* monoclinic HfTiSe4 (P2/m): ML-r²SCAN+rVV10 bulk over shear modulus 1.45
* tetragonal Na3TlS2 (I4/m): ML-DFT (r2SCAN) bulk over shear modulus 1.92
* triclinic CaB2H6Cl2 (P-1): ML-DFT (r2SCAN) bulk over shear modulus 1.93
* Zr2Mn3Bi2O10 (C2/c): ML-r²SCAN+U bulk over shear modulus 2.53
* monoclinic Ca2LaAl9 (P2): ML-DFT (r2SCAN) bulk over shear modulus 1.61
* Pt6GaSb (P4/mmm): ML-DFT (r2SCAN) bulk over shear modulus 4.07
* CsMnC2O6 (C2/c): ML-r²SCAN+U bulk over shear modulus 2.16
* orthorhombic Eu2Pb2O5 (Pnma): ML-DFT (r2SCAN) bulk over shear modulus 1.95